# Values estimated by a neural network for real and hypothetical materials

Zr-B-Nb glass (37 at.% B and 10 at.% Nb, balance Zr) by ML-r2SCAN meta-GGA (remark: a learned potential made the glass) → formation energy -0.28 eV/atom
amorphous Ta64Zn22Te14 by ML-r2SCAN+rVV10 (remark: a learned potential made the glass) → formation energy 0.07 eV/atom
boron tantalum oxide glass (Ta/(B+Ta) = 0.49) by ML-r2SCAN+rVV10 (remark: a learned potential made the glass) → formation energy -2.77 eV/atom
amorphous Si70Fe30 oxynitride with 23% N by ML-r2SCAN+rVV10 (remark: a learned potential made the glass) → formation energy -2.26 eV/atom